A fitted model's guesses for possibly hypothetical materials.

| Compound | Functional | Remark | E-modulus [GPa] |
|---|---|---|---|
| melt-quenched amorphous Si₁₅Te₂₄Se₃₉S₂₂ (at.%) | ML-r2SCAN+rVV10 | a learned potential made the glass | 13.9 |
| melt-quenched amorphous (ZnO)₀.₇₀₇(HfO₂)₀.₂₀₇(Al₂O₃)₀.₀₈₇ | ML-r2SCAN+rVV10 | a learned potential made the glass | 107 |
| melt-quenched amorphous Ta₅₁Si₁₈As₃₁ (at.%) | ML-r2SCAN+rVV10 | a learned potential made the glass | 143 |
| amorphous titanium lanthanum hafnium oxide (Ti0.64La0.22Hf0.14O1.89) | ML-r2SCAN+rVV10 | a learned potential made the glass | 114 |
| amorphous B23Ge15As8Te54 | ML-r2SCAN+rVV10 | a learned potential made the glass | 26.3 |
| melt-quenched amorphous (SiO₂)₀.₉₄₇(Al₂O₃)₀.₀₃₂(B₂O₃)₀.₀₂₁ | ML-r2SCAN+rVV10 | a learned potential made the glass | 67 |
| melt-quenched amorphous ZrO₂–GeO₂–HfO₂ (58 mol% ZrO₂, 27 mol% GeO₂, 15 mol% HfO₂) | ML-r2SCAN+rVV10 | a learned potential made the glass | 120 |
| a-Fe₈₃Ni₁₃Nb₄ (at.%) | ML-DFT-r2SCAN | a learned potential made the glass; the modulus is about 15% above a fully relaxed glass's | 146 |
| amorphous Bi61Se39 oxide | ML-r2SCAN+rVV10 | a learned potential made the glass | 40.9 |
| melt-quenched amorphous Co₄₃B₅₇ (at.%) | ML-DFT-r2SCAN | a learned potential made the glass; the modulus is about 15% above a fully relaxed glass's | 233 |
| amorphous Ta70Ir17Ga13 oxide | ML-r2SCAN+rVV10 | a learned potential made the glass | 89 |
| amorphous Si65Mg29Hf6 oxide | ML-r2SCAN+rVV10 | a learned potential made the glass | 84 |
| melt-quenched amorphous (ZrO₂)₀.₇₁(Al₂O₃)₀.₂₉ | ML-r2SCAN+rVV10 | a learned potential made the glass | 146 |
| melt-quenched amorphous Ge₂₂Si₄₉Te₂₉ (at.%) | ML-r2SCAN+rVV10 | a learned potential made the glass | 55 |
| melt-quenched amorphous (Al₂O₃)₀.₅₃(Ta₂O₅)₀.₄₇ | ML-r2SCAN+rVV10 | a learned potential made the glass | 114 |
| melt-quenched amorphous (GeO₂)₀.₅₁₃(TeO₂)₀.₂₅₁(SiO₂)₀.₁₈₈(La₂O₃)₀.₀₄₇ | ML-r2SCAN+rVV10 | a learned potential made the glass | 55 |